Formula  Symmetry  Method  Result
K2Na14Ga9Co3O26  P-4b2  ML-DFT (r2SCAN)  high-frequency dielectric constant ε_∞ 3.2
HfBa2O4  Pbam, no. 55  ML-hybrid DFT (HSE06)  high-frequency dielectric constant ε_∞ 3.8
GaCo2BiO5  P1, no. 1  ML-hybrid DFT (HSE06)  high-frequency dielectric constant ε_∞ 4.7
ZnCa2F6  Cmce, no. 64  ML-hybrid DFT (HSE06)  high-frequency dielectric constant ε_∞ 2.2
CaLiAsO4  P31c, no. 159  ML-DFT (r2SCAN)  high-frequency dielectric constant ε_∞ 2.8
AlRbAs2O7  P-1, no. 2  ML-hybrid DFT (HSE06)  high-frequency dielectric constant ε_∞ 2.7
ordered CsIn0.5Ga0.5Sb4  Pnma, no. 62  ML-DFT (r2SCAN)  electronic dielectric permittivity ε_el (r2SCAN meta-GGA) 11
VCo2Ge2PbO10  Fdd2, no. 43  ML-hybrid DFT (HSE06)  high-frequency dielectric constant ε_∞ 4.2
SnLi2Br6  P4_1, no. 76  ML-DFT (r2SCAN)  electronic dielectric permittivity ε_el (r2SCAN meta-GGA) 3.6
V4W3CaO12  P1, no. 1  ML-r2SCAN+U and HSE06  high-frequency dielectric constant ε_∞ 7.1
C28H14Cl2N4  P-1  ML-DFT (r2SCAN)  electronic dielectric permittivity ε_el (r2SCAN meta-GGA) 3.8
KTlUO4  I4mm  ML-hybrid DFT (HSE06)  high-frequency dielectric constant ε_∞ 3.9
Nb4MgLiAs3O19  P-1, no. 2  ML-DFT (r2SCAN)  electronic dielectric permittivity ε_el (r2SCAN meta-GGA) 4.4
La6Te2SeS6  Cm, no. 8  ML-hybrid DFT (HSE06)  high-frequency dielectric constant ε_∞ 6.8
IrSc3O6  R-3, no. 148  ML-hybrid DFT (HSE06)  high-frequency dielectric constant ε_∞ 4.5
YbRa2SbO6  Fm-3m, no. 225  ML-HSE06, on the structure from r2SCAN  high-frequency dielectric constant (HSE06) 3.9